Estimated by a model fitted to DFT

Calculations on Mn(i) [+2] in α-Al2O3 with ML-HSE06 yield a rate-limiting migration barrier of 3.45 eV.
Calculations on Sr(i) with charge +2 in GaN (wurtzite) with ML-estimated r2SCAN yield a migration barrier of 1.14 eV.
Calculations on vanadium migration by the interstitial mechanism in ZnTe (F-43m) (zinc-blende, charge +2) with ML-predicted r²SCAN yield a migration barrier of 1.25 eV.
With ML-estimated r2SCAN, we obtain for vacancy-mediated I diffusion in SiC (P63mc) (4H, on Si's site, paired with a vacancy of Si, charge -1) a migration enthalpy of 4.91 eV.
Calculations on diffusing Si interstitials carrying total charge +2 in HfO2 (polar orthorhombic) with ML-r2SCAN yield an activation energy for migration of 1.74 eV.
With estimated HSE06, we obtain for Se(i) carrying total charge +2 in wurtzite BeO a migration enthalpy of 2 eV.
Calculations on W migration by the interstitial mechanism in MoS2 (P63/mmc) (bulk 2H, charge +1) with estimated r2SCAN yield an energy barrier for diffusion (excluding formation) of 1.3 eV.
With ML-predicted r2SCAN, we obtain for migration of interstitial Ni in ZrO2 (P21/c) (monoclinic, charge +1) a kinetic barrier to long-range diffusion of 2.47 eV.
Calculations on W_Ga–V_Ga pair in charge state -1 in GaSb (F-43m) (zinc-blende) with ML-estimated r2SCAN yield a migration barrier of 1.93 eV.
Calculations on the interstitial Ni atom in the +1 charge state in germanium with ML-estimated r2SCAN yield a migration barrier of 0.09 eV.
Calculations on substitutional As on the O sublattice diffusing with a O vacancy, q = +1 in anatase TiO2 with ML-predicted r2SCAN yield a migration barrier of 2.19 eV.
With ML-r2SCAN, we obtain for diffusing Cu interstitials, q = +1 in bixbyite Sc2O3 a diffusion barrier of 0.78 eV.